NdAgS2 (space group P-421m) by ML-r2SCAN meta-GGA → hole effective mass mh* 0.8 m_e
triclinic Cs₂Gd₂SnTeS₄ (space group P1̄) by ML-r2SCAN+rVV10 → hole effective mass mh* 1.0 m_e
SrAg2TiO4 (space group I222) by ML-r2SCAN meta-GGA → hole effective mass mh* 0.9 m_e
orthorhombic K₂Bi₂ThS₄ (space group Pnnm) by ML-r2SCAN meta-GGA → hole effective mass mh* 0.9 m_e
monoclinic CsKCO₃ (space group C2/c) by ML-r2SCAN meta-GGA → hole effective mass mh* 9 m_e
triclinic Li₁₁H₇ClFN₃O (space group P1̄) by ML-r2SCAN+rVV10 → hole effective mass mh* 9 m_e
Rb2KUN4 (space group P2/m) by ML-r2SCAN+rVV10 → hole effective mass mh* 1.4 m_e
GeO (space group P63mc) by ML-r2SCAN+rVV10 → hole effective mass mh* 0.7 m_e
hexagonal Cs₄RbLiBi₂ (space group P6̄m2) by ML-r2SCAN+rVV10 → hole effective mass mh* 2.4 m_e
rhombohedral NaAuSeS (space group R3m) by ML-r2SCAN+rVV10 → hole effective mass mh* 1.3 m_e
orthorhombic TlPbAlF₆ (space group Imma) by ML-r2SCAN meta-GGA → hole effective mass mh* 5 m_e
monoclinic C₁₆H₁₆ClNO₃ (space group P2₁) by ML-r2SCAN+rVV10 → hole effective mass mh* 11 m_e
monoclinic BaSrBi₆PbO₁₃ (space group P2₁/c) by ML-r2SCAN meta-GGA → hole effective mass mh* 3.2 m_e
orthorhombic TlGaO₂ (space group P2₁2₁2₁) by ML-r2SCAN meta-GGA → hole effective mass mh* 1.9 m_e
orthorhombic BaSr₂MoN₄ (space group Pmn2₁) by ML-r2SCAN meta-GGA → hole effective mass mh* 2.6 m_e
monoclinic Ac₂GaInSe₆ (space group C2/m) by ML-r2SCAN+U → hole effective mass mh* 0.7 m_e
petzite (Ag₃AuTe₂) by ML-HSE06 with spin-orbit coupling where it matters, averaged at 300 K, over all directions → average hole effective mass (HSE06) 0.6 m_e
monoclinic Cs₃TaTe₃ (space group C2/m) by ML-r2SCAN+rVV10 → hole effective mass mh* 5 m_e
KTaB2SbO8 (space group P21) by ML-r2SCAN meta-GGA → hole effective mass mh* 11 m_e
monoclinic Rb₃UPu₂Se₆ (space group C2/m) by ML-r2SCAN+rVV10 → hole effective mass mh* 5 m_e
rhombohedral BiF₃ (space group R3̄) by ML-r2SCAN+rVV10 → hole effective mass mh* 4 m_e
RbInW2O8 (space group Pnma) by ML-r2SCAN meta-GGA → hole effective mass mh* 7 m_e
cubic K₃B₃C₂₀ (space group Pm3̄n) by ML-r2SCAN, averaged at 300 K, over all directions → ⟨mh*⟩ 1.0 m_e
monoclinic RaIn₄Se₇ (space group C2/c) by ML-r2SCAN meta-GGA → hole effective mass mh* 1.1 m_e